Source of all values: a machine-learned model estimating the named method's output, not calculations or measurements. Some random noise has been added.

Note on Ag at an interstitial site placed at the amorphous La2O3-on-Ge(001) interface (remark: an idealized interface; a learned potential made the glass): segregation energy per atom (most stable interface position minus a position inside the semiconductor) with ML-r2SCAN is -1.8 eV.
When an interstitial Zn atom sitting between the Lu film and the Si(110) surface (remark: an idealized interface) is treated with ML-r2SCAN, the segregation energy (minimum dopant energy over interface sites minus its energy within the semiconductor) is -2.4 eV.
In this work, the interface segregation energy (lowest-energy interface site minus semiconductor bulk site) for the Zn_i defect at the boundary between Si(001) and a film of amorphous Zr0.9Y0.1O1.95 (remark: an idealized interface; a learned potential made the glass) at the ML-r2SCAN level is about -0.85 eV.
The minimum segregation energy (interface minus semiconductor interior, at the most favourable site) obtained with ML-r2SCAN for a single S interstitial at an interface site in the ZrMo2/Si(111) stack (remark: an idealized interface) is -2.1 eV.
The ML-r2SCAN solute segregation energy (energy with the dopant at its preferred interface site less that with it in the semiconductor) for one Ag atom in an interstitial position at an interface site in the Er5Si3/Ge(111) stack (remark: an idealized interface) is -2.6 eV.
Within the ML-r2SCAN approximation, the segregation energy (minimum dopant energy over interface sites minus its energy within the semiconductor) for B at a site normally held by Si at the interface of Er (hcp) on Si(001) (remark: an idealized interface) takes the value about -0.7 eV.
This section concerns an interface between VSi2 and SiGe(001) containing a substitutional Zn atom (remark: an idealized interface), whose solute segregation energy (energy with the dopant at its preferred interface site less that with it in the semiconductor) in ML-r2SCAN is -0.9 eV.
In ML-r2SCAN, the segregation energy associated with interstitial Na at the buried interface of HfRh3 (relaxed from COD 1537856)-covered Si(111) (remark: an idealized interface) is about -1.6 eV.
Going by ML-r2SCAN, the interfacial segregation energy (energy at the preferred interface site, taking the semiconductor interior as zero) for interstitial H at the interface of Si(001) with an overlayer of Re (remark: an idealized interface) should be -1.5 eV.
Density functional theory with ML-r2SCAN puts the best-site segregation energy for an interface between IrSi and SiGe(001) containing an interstitial Ta atom (remark: an idealized interface) at about -2.1 eV.
ML-r2SCAN interface segregation energy (referenced to the dopant inside the semiconductor, negative if the best interface site attracts it) for an interface between Sc (hcp) and Ge(111) containing interstitial Zr (remark: an idealized interface): -2.23 eV.
For the ScGe/Si(001) heterointerface hosting interstitial S (remark: an idealized interface), the interfacial segregation energy at the ML-r2SCAN level of theory is about -2.4 eV.
